Predictions of a model fitted to DFT.

At the ML-r2SCAN level, the (01-1) surface of Li4ZnSeS2 [P-1] shows a specific surface energy of 0.4 J m⁻².
At the ML-r2SCAN level, the (110) surface of KZnSnBi [P212121] shows a specific surface energy of 0.3 J m⁻².
According to ML-r2SCAN, the (201) surface of BaAgGe [P213] has a specific surface energy of 0.6 J m⁻².
At the ML-r2SCAN level, the (100) face of chromium germanide (CrGe3) [P42/mnm] shows a specific surface energy of 0.9 J m⁻².
At the ML-r²SCAN+rVV10 level, C17H16N2O5(110) [Cc] shows a specific surface energy of 0.1 J m⁻².
At the ML-r2SCAN level, the (110) face of KHfO(VO4) [Pna21] shows a specific surface energy of 0.7 J m⁻².
According to ML-r²SCAN+rVV10, NaLaTeS(0001) [R3m] has a specific surface energy of 0.5 J m⁻².
According to ML-r2SCAN, the (12-32) surface of YAlS3 [R-3c] has a specific surface energy of 0.6 J m⁻².
At the ML-r2SCAN level, the (001) face of calcium tin oxide (CaSn3O9) [P21/m] shows a specific surface energy of 0.7 J m⁻².
According to ML-r2SCAN, the (012) face of VAl3 (vanadium trialuminide) [Pmma] has a specific surface energy of 1.7 J m⁻².
At the ML-r2SCAN level, the (10-10) surface of Ho5Si3C [P63/mcm] shows a specific surface energy of 1.3 J m⁻².
At the ML-r2SCAN level, the (001) surface of Tl2Mg3Te4 [Ibam] shows a specific surface energy of 0.1 J m⁻².
According to ML-r2SCAN, the (110) face of Mg-Rh-Ir compound Mg6RhIr [Pmm2] has a specific surface energy of 1.1 J m⁻².
At the ML-r2SCAN level, the (010) face of calcium copper oxide (CaCu4O3) [Pc] shows a specific surface energy of 0.7 J m⁻².
At the ML-r2SCAN level, the (310) face of iron ruthenium silicide (Fe2RuSi2) [P4/mbm] shows a specific surface energy of 1.9 J m⁻².
At the ML-r2SCAN level, the (210) surface of Ta5Ge [Pm] shows a specific surface energy of 2.4 J m⁻².